Estimated by a model fitted to DFT

1. Pm-3m ScRh3(100) on I4/mcm RbN3(001): estimated r2SCAN+rVV10 (remark: this method failed a lab check: work of separation) W_sep 1.2 J m⁻²
2. Al(111) on top of C-terminated Ti₃AlC(001): estimated r2SCAN+rVV10 (remark: this method has passed no lab check, and failed one on pairs that react) W_sep 2.7 J m⁻²
3. NaHF₂(11-20)/Ag₂BaSnSe₄(001): estimated r2SCAN+rVV10 W_sep 0.3 J m⁻²
4. P63/mmc Ru(10-11) on R3c LiNbO3(11-20): estimated r2SCAN+rVV10 (remark: this method failed a lab check: work of separation) W_sep 1.8 J m⁻²
5. YTaO₄(11-1)/KCl(110): estimated r2SCAN+rVV10 W_sep 0.5 J m⁻²
6. Nb(110) on top of Al-terminated Ta₂AlC(0001): estimated r2SCAN+rVV10 (remark: this method has passed no lab check, and failed one on pairs that react) W_sep 4.1 J m⁻²
7. Cmc21 SrBi2Ta2O9(100) on I41/a SrZnF4(001): estimated r2SCAN+rVV10 W_sep 1.5 J m⁻²
8. HfRu(110)/RbI(110): estimated r2SCAN+rVV10 (remark: this method failed a lab check: work of separation) W_sep 0.5 J m⁻²
9. Ge(110)/LaGaO₃(001): estimated r2SCAN+rVV10 W_sep 1.2 J m⁻²
10. Sr(001) on top of O-terminated PtCoO₂(0001): estimated r2SCAN+rVV10 (remark: this method has passed no lab check, and failed one on pairs that react) W_sep 4.4 J m⁻²
11. TiGe₂(111)/Pd₂₀Te₇(01-12): estimated r2SCAN+rVV10 W_sep 2.2 J m⁻²
12. tetragonal GeO₂(101)/Ca₂AsI(0001): estimated r2SCAN+rVV10 W_sep 0.3 J m⁻²
13. IrO₂(110)/TiB₂(10-12): estimated r2SCAN+rVV10 W_sep 5.6 J m⁻²
14. Ni₂In₃(10-10)/ZrIr₃(100): estimated r2SCAN+rVV10 W_sep 3.8 J m⁻²
15. Pt(001) on top of V-terminated V₃Si(001): estimated r2SCAN+rVV10 (remark: this method has passed no lab check, and failed one on pairs that react) W_sep 5.9 J m⁻²
16. Fd-3m TiW(111) [bcc (111)] on Cmc21 Sr2Nb2O7(010): estimated r2SCAN+rVV10 (remark: this method failed a lab check: work of separation) W_sep 2.6 J m⁻²
17. TmIn₃(110)/YCrO₃(001): estimated r2SCAN+rVV10 (remark: this method failed a lab check: work of separation) W_sep 1.8 J m⁻²
18. Cu(111)/ScPt(111): estimated r2SCAN+rVV10 W_sep 3 J m⁻²
19. Y(0001) on top of Ta-terminated TaB₂(0001): estimated r2SCAN+rVV10 (remark: this method has passed no lab check, and failed one on pairs that react) W_sep 3.3 J m⁻²
20. Rb₂S₃(110)/LiO(10-10): estimated r2SCAN+rVV10 W_sep 0.6 J m⁻²
21. Ta₂N(11-2-1)/PtSi(011): estimated r2SCAN+rVV10 W_sep 3.3 J m⁻²
22. LaNi₂(100)/Tl(10-10): estimated r2SCAN+rVV10 W_sep 1.7 J m⁻²
23. HfSi₂(010)/Nb₃B₂(100): estimated r2SCAN+rVV10 W_sep 4.2 J m⁻²
24. ThNi₂(10-10)/NiB(111): estimated r2SCAN+rVV10 W_sep 3.7 J m⁻²